We used a machine-learned model to estimate what the named method would give for every value below; these are not calculations or measurements. Some random noise has been added.

Next is Te substituting for Ge next to the Ti_i defect in Ge (Fd-3m), where ML-predicted HSE06 puts the complex binding energy (sum of the two neutral formation energies minus that of the neutral pair) at about 1.06 eV.
For the interstitial trapping energy for the defect in silicon made by adding an extra Zn atom between lattice sites to a complex of one vacancy and two Al on adjoining lattice sites (remark: all defects neutral), the ML-predicted HSE06 value is 3.21 eV.
The binding energy (drop in energy from two distant neutral defects to one neutral pair) that ML-predicted HSE06 assigns to Ca substituting for Ge and an interstitial O atom on neighbouring sites in Ge (Fd-3m) is about 1.77 eV.
With the ML-predicted HSE06 functional, the total complex binding energy (summed formation energies of the neutral constituents minus that of the neutral cluster) for the vacancy-dopant cluster Sb2Mg2V in germanium works out to 5.9 eV.
The ML-predicted HSE06 number for the pair binding strength (energy by which the neutral pair lies below its separate neutral constituents) of a complex of the Zr-on-Si substitution and a single Au interstitial at nearest-neighbour separation in Si is about 3.02 eV.
In the ML-predicted HSE06 description of the Cu_i defect adjacent to Pt on the Si sublattice in SiGe (F-43m) (remark: all defects neutral), the pairwise binding energy is about 1.9 eV.
For SiGe, ordered as zinc blende (the real alloy is random) containing the Ca_Si substitutional defect and substitutional Cd on the Ge site as nearest neighbours, the ML-predicted HSE06 binding energy (neutral pair relative to its separate neutral parts, positive if bound) is 1.9 eV.
Density functional theory with ML-predicted HSE06 puts the sequential binding energy (energy with which the preformed neutral cluster holds one further neutral interstitial) for Hf at an interstitial site attached to a vacancy decorated with four C on adjacent substitutional sites in Ge (Fd-3m) at about 6.7 eV.
For Ta occupying one Si site with an extra Au atom between lattice sites as its nearest neighbour in SiGe, ordered as zinc blende (the real alloy is random), the ML-predicted HSE06 neutral complex binding energy is 3.5 eV.
Modelling the Ru_i defect and interstitial Pd on neighbouring sites in silicon with ML-predicted HSE06, one finds that the complex binding energy (sum of the two neutral formation energies minus that of the neutral pair) is 1.10 eV.
